Estimates, from a fitted model

Columns: ML-estimated formation energy [eV atom⁻¹]; ML-estimated Debye temperature [K]; ML-estimated nanoindentation hardness [GPa]; ML-estimated bulk modulus K [GPa]; ML-estimated thermal conductivity [W/(cm K)]
PtPb2S4: -0.40 175 1.15 38 0.0132
Cs3Au7: -0.29 116 1.12 36 0.224
V3Si0.58Ge0.42: -0.42 482 10.4 170 0.144
Tb4Al23Pt6: -0.75 395 6.8 110 0.245
RbAgSe2: -0.64 147 0.73 18 0.0053
Cs2DyI5: -1.72 102 0.54 11 0.00432
phosphorus pentachloride (#12): -0.75 160 0.68 7.6 0.0127
OsPd3: 0.09 337 1.92 230 0.57